These calculated values have been blurred a little, so none is exact.

For reference, the approximate r2SCAN (Ansatz, on a learned potential's structure, coarse mesh) average segregation energy per defect for the Ru (10-15) GB co-doped with C (interstitial positions 1 and 3) and O (small-volume substitutional position) is -1.3 eV.
Based on approximate r2SCAN (Ansatz, on a learned potential's structure, mesh ang: 32), the average segregation energy per defect for a Σ3(112) tungsten grain boundary with nitrogen segregated to interstitial site 1 is estimated at -1.89 eV.
The table lists the approximate r2SCAN (Ansatz, relaxing) average segregation energy per defect for a Cu Σ3(111) grain boundary with O at interstitial site 3 (3-fold supercell) as -0.3 eV.
In the case of a Σ9(221) boundary in iridium with oxygen segregated to interstitial site 1, the average segregation energy per defect from approximate r2SCAN (VASP, on a learned potential's structure, cutoff ev: 450, mesh ang: 32) is -1.5 eV.
Method: approximate r2SCAN (VASP, on a learned potential's structure, cutoff ev: 450, mesh ang: 32, semicore: True); property: average segregation energy per defect; structure: the Ru grain boundary on (11-21) with interstitial hole 1 occupied by O; value: -1.24 eV.
System: a (10-13) grain boundary in Ru with S for its roomy atom; functional: approximate LDA (Quantum ESPRESSO, on a learned potential's structure, mesh ang: 32); average segregation energy per defect: -0.58 eV.
For a Σ = 5 (210) CSL boundary in Mo containing two vacancies, one each at the spacious site and the tight site, the approximate r2SCAN average segregation energy per defect is about -2.23 eV.
The average segregation energy per defect for the iridium Σ19(331) boundary with O incorporated interstitially at position no. 1, according to approximate HSE06 (Ansatz, on a learned potential's structure, mesh ang: 24), is -2.61 eV.
Note on the Rh Σ5(210) GB with interstitial P (site 1) in a 2× supercell: average segregation energy per defect with approximate LDA (VASP, on a learned potential's structure) is about -2.34 eV.
The value we adopt for the approximate r2SCAN (Ansatz, relaxing) average segregation energy per defect of the Σ17(223) Cu GB with C_i at site 2 and S_Cu at the tight site is 0.0 eV.
For a system consisting of a (10-11) grain boundary in Ru with a vacancy at the expanded site, the approximate r2SCAN (Ansatz, on a learned potential's structure, mesh ang: 32) average segregation energy per defect is 0.15 eV.
This section concerns a Σ3(111) grain boundary in W with its roomy atom taken out and its tight atom taken out, whose average segregation energy per defect in approximate r2SCAN (Ansatz, relaxing) is -3.17 eV.
The table lists the approximate r2SCAN average segregation energy per defect for the C-segregated Σ11(113) GB of Cu (2× cell, interstitial position 1) as -1.08 eV.
What does approximate r2SCAN give for the average segregation energy per defect of a Σ11(113) grain boundary in Ir with P for its roomy atom? -1.76 eV.
